Estimates from a network trained on simulations for possibly hypothetical materials:

formula  symmetry  method  remark  result
Ba3Pt2  R-3, rhombohedral  ML-r²SCAN+rVV10  -  predicted energy band gap 0.00 eV
NbSi2 contact to ZnSe(110)  -  ML-r²SCAN with HSE06 band edges  this method failed a lab check  ΦBn 1.00 eV
non-crystalline gallium-germanium-selenium (4 at.% Ga, 26 at.% Ge and 70 at.% Se)  -  ML-r²SCAN+D3  a learned potential made the glass  form. energy -0.19 eV atom⁻¹
K0.5Ag0.5SbO3/BaSn0.25Ti0.75O3 on KNbO3(001)  -  an ML model of a dielectric-dependent hybrid+SOC  this method failed a lab check  CBM of BaSn0.25Ti0.75O3 relative to K0.5Ag0.5SbO3 2.01 eV